non-crystalline As57Sb4Te35S4 was studied in an ML model of a learned potential, where its density equals 5.1 g/cm³.
Within an ML model of a learned potential, amorphous Si87Y13 oxide is found to have a density of 2.5 g/cm³.
non-crystalline Si0.83Al0.17O1.346N0.38 was studied in an ML model of a learned potential, where its density equals 2.5 g/cm³.
Within an ML model of a learned potential, amorphous Si19Sb43Se30Te8 is found to have a density of 4.7 g/cm³.
Within an ML model of a learned potential, amorphous Si20Ge2As78 is found to have a density of 4.1 g/cm³.
Within an ML model of a learned potential, non-crystalline 68.4SiO2-25Al2O3-6.6Y2O3 (mol%) is found to have a density of 2.7 g/cm³.
non-crystalline 41.8Al2O3-31.2SiO2-27MgO (mol%) was studied in an ML model of a learned potential, where its density equals 2.7 g/cm³.
Within an ML model of a learned potential, amorphous Al50Ta26La24 oxide is found to have a density of 5.5 g/cm³.
Within an ML model of a learned potential, non-crystalline As27O45Te28 is found to have a density of 4.6 g/cm³.
amorphous Si74Sr14Ta12 oxynitride with 33% N was studied in an ML model of a learned potential, where its density equals 3.6 g/cm³.
non-crystalline Ga57Si7S36 was studied in an ML model of a learned potential, where its density equals 3.9 g/cm³.
non-crystalline 65.8MgO-26.2Al2O3-8.1Ta2O5 (mol%) was studied in an ML model of a learned potential, where its density equals 3.9 g/cm³.
non-crystalline Si7Ge22Se71 was studied in an ML model of a learned potential, where its density equals 3.7 g/cm³.
Within an ML model of a learned potential, amorphous S oxynitride with 32% N is found to have a density of 3.1 g/cm³.
non-crystalline Si27As10Se63 was studied in an ML model of a learned potential, where its density equals 3.2 g/cm³.
a-Si0.91Y0.09O1.5N0.31 was studied in an ML model of a learned potential, where its density equals 2.6 g/cm³.
non-crystalline Si0.67Ta0.33O1.198N0.645 was studied in an ML model of a learned potential, where its density equals 4.4 g/cm³.
amorphous Mg39Y33Si15Ti13 oxide was studied in an ML model of a learned potential, where its density equals 4.0 g/cm³.
Within an ML model of a learned potential, amorphous Ge48Se39As13 is found to have a density of 4.7 g/cm³.
non-crystalline 46.7La2O3-36.1SiO2-17.2Al2O3 (mol%) was studied in an ML model of a learned potential, where its density equals 5.0 g/cm³.
non-crystalline Ge10Sb2Te76Se12 was studied in an ML model of a learned potential, where its density equals 5.4 g/cm³.
non-crystalline 53.2SiO2-31.2MgO-10.4La2O3-5.2Al2O3 (mol%) was studied in an ML model of a learned potential, where its density equals 3.4 g/cm³.
Within an ML model of a learned potential, non-crystalline 36.3Sc2O3-51.9MgO-11.9Ta2O5 (mol%) is found to have a density of 4.6 g/cm³.
non-crystalline Si11Ga6S52Te31 was studied in an ML model of a learned potential, where its density equals 3.5 g/cm³.